# Learned estimates of DFT results for possibly hypothetical materials

| Formula | Symmetry | Method | Predicted Eg [eV] |
|---|---|---|---|
| Ba₂Sc₂Se₅ | #36 | ML-HSE06 | 1.99 |